Estimates, from a fitted model

ML-estimated total thermal conductivity [W/mK]
Cu2PtSrSe4 is 0.8
TbGd2SbS6 is 0.78
PbGeSe2 is 0.69
Ca0.95Mg0.05CO3 (R-3c) is 2.9
P3Pd is 10
FeTeS3 is 2.5
AgMgAlSe3 is 0.66
Ba3GaSb3 is 0.9
Hg0.76Cd0.24S is 1.1
Ba2AsBr is 1.5
Rb0.3Cs0.7CdF3 is 1.9
Ni0.96Sb0.04 is 66
CdSi2O5 is 4.0
LuBr3 (lutetium(III) bromide) is 1.5
Sr4EuB3O10 is 2.5
Sb2Te5 is 1.1